Formula & Symmetry & Method & Remark & Estimated band gap [eV] \\
\hline
Cs3Tl9GaHg2 & P6mm & ML-r2SCAN & - & 0.00 \\
BeSi2Sb2 & C2, No. 5 & ML-r2SCAN+rVV10 & - & 0.54 \\
Zr12Fe3As6PdRh2 & P21/m & ML-r2SCAN & - & 0.00 \\
Fe4NbHf & F-43m, No. 216 & ML-r2SCAN & - & 0.00 \\
Mg2P2O7 & C2/m, No. 12 & ML-r2SCAN & - & 6.38 \\
Ag47MgGe6 & P1, No. 1 & ML-r2SCAN & - & 0.00 \\
ZrNI & C2/m, No. 12 & ML-r2SCAN+rVV10 & - & 1.13 \\
SnRu2Er2 & C2/c, No. 15 & ML-r2SCAN & 4f levels left out & 0.00 \\